Estimates from a network trained on simulations for materials that may not exist.

According to ML-HSEsol, Cs4LiSn8TeBr3Cl16 [P1, no. 1] has a formation energy from the elements of -1.31 eV atom⁻¹.

According to ML-HSE06 + spin-orbit coupling, the ZnS0.625Te0.375/Hg0.3125Zn0.6875Se heterojunction, strained to InP (110) (remark: this method failed a lab check) has a conduction-band offset (Hg0.3125Zn0.6875Se minus ZnS0.625Te0.375) of -0.67 eV.

At the ML-r2SCAN level, a neutral N vacancy defect (Vac_N) in Al2CmN3 [Cmc21, no. 36] (nitrogen chemical potential at its upper limit) shows a defect formation energy of 4.36 eV.

At the ML-r2SCAN+rVV10 level, a (001) slab of Cs2CaCdAs2 [P-4m2, no. 115] (from the bulk band edges) shows an IP of 1.78 eV.

According to ML-r2SCAN+rVV10, the RhTe2/1L Sb2Te3 contact has a work of separation without relaxation of 0.35 J m⁻².

At the ML-r2SCAN+rVV10 with HSE06 band edges level, a film of BeSe (110) on CuGaSe2 (110) shows a valence-band offset (BeSe minus CuGaSe2) of -0.87 eV.

At the ML-r2SCAN level, a (112) slab of La2Pt4YSi3 [P-4m2, no. 115] shows an E_surf of 1.11 J m⁻².

At the ML-HSE06 level, amorphous 30.3Al2O3-48.5SiO2-21.2Y2O3 (mol%) (remark: a learned potential made the glass) shows a predicted Eg (with band tails) of 5.59 eV.

According to ML-r2SCAN+rVV10, In and Bi on each other's sites in Mg8InBi6 [R-3] (charge: 0) has an antisite pair formation energy (nearby sites) of 0.75 eV.

At the ML-r2SCAN+rVV10 with HSE06 band edges level, CuAu(101) on CaZrO3(001) (orthorhombic perovskite structure) shows an n-type SBH of 2.24 eV.

At the ML-r2SCAN+U level, a (10-11) slab of Na4Y3MoO8 [R-3m, no. 166] (from the bulk band edges) shows an IP of 3.36 eV.

At the ML-DD-RSH-CAM level, Al substituting for Mg (Al_Mg) in MgZnSn2As4 [I-4, no. 82] (remark: further charges may be stable) shows a (1+/0) thermodynamic transition level above the valence band edge of 1.09 eV.

At the ML-HSE06 level, a (101) slab of ZrGeO4 [I41/a, no. 88] (from the bulk band edges) shows an IP of 7.80 eV.

According to ML-r2SCAN+rVV10, amorphous In28Te53Se19 (remark: a learned potential made the glass) has a mass density (ρ) of 5.66 g/cm³.

According to ML-r2SCAN, a film of largely disordered TiY on ZrO2, with 4.5 interfacial O atoms per nm² (remark: a learned potential made the glass) has an ideal work of separation with unrelaxed surfaces of 4.62 J m⁻².

At the ML-r2SCAN+rVV10 level, P42/mnm TiO2(101) on Pnnm CuSe2(101) (remark: this method failed a lab check) shows a work per unit area to separate the interface into two free surfaces of 0.50 J m⁻².